Estimates, from a fitted model

Columns: ML-estimated Debye temperature [K]; ML-estimated bulk modulus [GPa]; ML-estimated thermal conductivity [W/(m K)]; ML-estimated heat of formation [eV/atom]
Er1 Pd1 Si1, 294 120 13.6 -1.0
Nb1 Ni1 Ta1 V1 Zr1, 269 160 10.7 -0.20
K2Sr, 105 5.2 34.8 0.03
SiBi, 169 38 10.8 0.04
Ca2 Co4 Li2 Mg1 Si5, 444 80 15.3 -0.48
Y0.8Zr0.2, 241 47 12.3 -0.06
Nb1 Sc1 Ti1 V1 Zr1 (No. 229), 252 90 14.5 -0.06
Mg2NiGe3, 366 79 18.9 -0.28